In place of calculations or measurements, all entries below give a machine-learned model's estimate of what the named method would yield. Some random noise has been added.

With exchange and correlation described by ML-estimated DFT-HSE06, the complex binding energy (neutral defects, > 0 is attractive) for a Pd–Te defect pair ($\mathrm{Pd_{Ge}}$–$\mathrm{Te_{Ge}}$) in diamond-cubic germanium (Fd-3m) is 2.3 eV.
In this work, the binding energy for neutral defects (positive if bound) for a molybdenum–platinum defect pair (Mo_{i}–Pt_{i}) in bixbyite In2O3 at the ML-estimated DFT-HSE06 level is about 1.9 eV.
The ML-estimated DFT-HSE06 value of the pair binding energy for neutral pair from neutral constituents (> 0 is attractive) for the Cu_Cd–Vac_Te pair in CdTe is 1.5 eV.
ML-estimated DFT-r2SCAN predicts the segregation energy (final minus initial energy as the dopant leaves the semiconductor interior for the best interface site) for one chromium atom in an interstitial position located at the Ge(100)/PdIn boundary (remark: an idealized interface) to be about -2.07 eV.
For the work of adhesion (energy per area to part the interface into relaxed surfaces, leaving the impurity where the energy is lower) for Ag(111) on wolframite-structured InTaO$_{4}$(010) with boron at a dose of 8.7e14 cm^-2 where the two meet (remark: not checked against measurements), the ML-estimated DFT-r2SCAN value is 0.9 J m-2.
For the interfacial work of separation (both surfaces relaxed, impurity retained by the one that binds it more strongly) for the Ag(001)/ZrO$_{2}$(101) (tetragonal zirconia type) interface with 6.6e14 carbon atoms per square centimetre (remark: this method failed a lab check: a work of adhesion's change between two substrates), the ML-estimated r²SCAN+rVV10 value is 0.6 J m-2.
The predicted work of separation (relaxed, with the impurity staying on whichever surface gives the lower energy) for Ir(111) deposited over 5.8 nitrogen atoms per square nanometre on rhombohedral MoB2-structured MoB$_{2}$(01$\bar{1}$2) (remark: not checked against measurements), using ML-estimated DFT-r2SCAN, is 2.0 J m-2.
Q: What is the ML-estimated DFT-r2SCAN interface segregation energy (lowest-energy interface site minus semiconductor bulk site) for substitutional bismuth on the Si site placed at the Ta$_{2}$AlC (MAX phase)-on-Si(100) interface (remark: an idealized interface)? A: -0.5 eV.
